Estimates, from a fitted model

Columns: ML-estimated mean atomic volume [Å³ per atom]; ML-estimated coefficient of thermal conductivity [W/(m K)]; ML-estimated bulk modulus K [gigapascals]; ML-estimated melting point T_m [kelvin]; ML-estimated Young's modulus [gigapascals]
monoclinic B3Na3O9Sm2 (P21/c) | 11.98 1.71 82 1445 90
Mg0.03P0.97 | 21.2 9.8 28.4 874 52
Bi2C4Ca | 19.53 9.8 52 1202 65
orthorhombic F6SrTe (Fdd2) | 15.10 0.85 36.3 767 46
PdY2 | 25.4 3.71 67 1339 50
Bi2K4Mg | 43.1 0.95 14.3 903 16
Co3CsF2H4O12P3 | 11.81 2.11 52 985 69
Ti0.92Y0.08O1.943 | 10.97 3.50 180 1899 200
hexagonal AlCaPd (P-62m) | 20.5 35.0 74 1287 80
Ba2ScSmSe5 | 28.9 0.75 48.1 1757 69
Cmcm MgLiAsO4 | 10.66 4.26 87 1489 140
Dy2Co(WO4)2(TeO3)2 | 13.17 1.44 82 1341 100
Fe2O13P4 | 12.34 5.2 57 1185 110
VSeO4F | 13.41 1.88 34.0 693 61
Lu4P6Pd7 | 15.98 15.7 137 1737 150
FK5O13Si4Sm2 | 15.53 1.27 69 1635 90
Al3Ga14Pt6Sm2Yb | 17.44 17.3 120 1329 120
La2ZnRhSe6 | 23.4 0.98 72 1491 76
Ag5Na7S6 | 21.1 1.12 37.7 1052 45
FeGa12Gd4 | 18.71 16.5 83 1341 130
Ca4IrV | 29.1 1.62 40.4 1084 46
Br2OTe | 27.4 0.73 12.9 412 19
monoclinic CuNa4O6Se (C2/m) | 12.96 2.42 49.0 1006 62
GeH14C4N2F6 | 9.02 1.42 12.9 311 16
NaZnP2HBrO7 | 12.67 1.24 48.3 924 65
Hf2Zn5Sn | 17.20 21.3 99 1374 150
triclinic Fe4Mg3O24V6 (P-1) | 12.48 3.23 90 1418 130
Na5Zn4Ge5H4O17N | 12.80 2.00 60 1120 61
Cl5H10N2OY | 13.33 0.93 18.6 522 23
LiO4RbSe | 16.65 1.38 25.7 906 35
Bi11In6S3 | 30.3 2.25 35.1 545 28
Al2RhC4Br7O4 | 25.7 1.68 9.5 559 15